Surrogate-model predictions for materials that may not exist (not simulated directly):

ML-r2SCAN with HSE06 band edges run on ZrW2–aluminum phosphide (110) interface (remark: this method failed a lab check) finished: Φ_Bn = 0.50 eV